Values estimated by a neural network for materials that may not exist (not simulated directly).

Calculations on C18H12Br6O4Zn (C2) with ML-r²SCAN + SOC yield a r2SCAN gap with SOC of 3.46 eV.
Calculations on Hf3Mn2Au (P4/mmm) with ML-r2SCAN yield a Curie-Weiss temperature θ_CW of 1385 K.